Please note that all values here are machine-learned estimates of the indicated method's results, not actual calculations or measurements. Some random noise has been added.

Using surrogate HSE06, we find that the interstitial binding energy (relative to the existing neutral cluster and a distant neutral interstitial, positive if bound) for one Pt atom in an interstitial position held at the vacancy-centred NV cluster in Si (Fd-3m) is 4.2 eV.
What does surrogate HSE06 give for the pair stabilization energy (energy saved by combining two neutral defects into a neutral complex) of the Ru interstitial immediately neighbouring one Sn atom in place of a host Ge atom in SiGe? 0.2 eV.
Property: binding energy (separated minus paired, all defects neutral); system: a complex of the S_Si substitutional defect and Mn substituting for Ge at nearest-neighbour separation in SiGe, ordered as zinc blende (the real alloy is random); surrogate HSE06 value: about 2.5 eV.
For the pair binding energy (energy of the isolated neutral defects minus that of the neutral pair) for the nearest-neighbour configuration of an extra Fe atom between lattice sites and Cd substituting for Si in SiGe, ordered as zinc blende (the real alloy is random), the surrogate HSE06 value is 1.5 eV.
The surrogate HSE06 interstitial binding energy (relative to the existing neutral cluster and a distant neutral interstitial, positive if bound) for a vacancy with three Sb on neighbouring lattice sites in Ge with interstitial O attached is 1.2 eV.
The value we adopt for the surrogate HSE06 overall cluster binding energy (all species neutral, positive when more stable than the fully separated parts) of a cluster of one Be and one Bi substituted next to a vacancy in Si is 3.68 eV.
The predicted cumulative binding energy for a cluster of one Mg and two B substituted next to a vacancy in silicon (remark: all defects neutral), using surrogate HSE06, is 3.4 eV.
Using surrogate HSE06, we find that the vacancy-dopant cluster binding energy (amount by which the neutral cluster lies below all its isolated neutral parts) for a vacant site bordered by one Al and one C in substitutional positions in germanium is 0.82 eV.
If you need the complex binding energy (sum of the two neutral formation energies minus that of the neutral pair) for the 1NN complex of an extra Li atom between lattice sites with substitutional W on the Ge site in SiGe, ordered as zinc blende (the real alloy is random), surrogate HSE06 gives 1.4 eV.
Property: interstitial trapping energy; system: one S atom in an interstitial position held at a vacant site bordered by four Se in substitutional positions in Ge (Fd-3m) (remark: all defects neutral); surrogate HSE06 value: about 1.28 eV.
Going by surrogate HSE06, the binding energy (drop in energy from two distant neutral defects to one neutral pair) for substitutional O in the first coordination shell of the F-on-Ge substitution in germanium should be about 1.9 eV.
Next is the Mo interstitial trapped by a monovacancy with four In substituted in its first shell in germanium (remark: all defects neutral), where surrogate HSE06 puts the incremental interstitial binding energy at 1.6 eV.
The predicted trap binding energy (last interstitial only, all species neutral, positive if trapped) for one N atom in an interstitial position attached to a vacant site bordered by three Ga in substitutional positions in silicon, using surrogate HSE06, is 3.84 eV.
The surrogate HSE06 value of the interstitial trapping energy (energy before capture minus energy after, neutral charge states throughout) for an interstitial Ni atom attached to the dopant-decorated vacancy SV in Si (Fd-3m) is 3.1 eV.
Note on SiGe containing the H_Ge substitutional defect and Li substituting for Si as nearest neighbours: neutral-pair binding energy (positive when the pair is more stable than its separate neutral parts) with surrogate HSE06 is 2.09 eV.
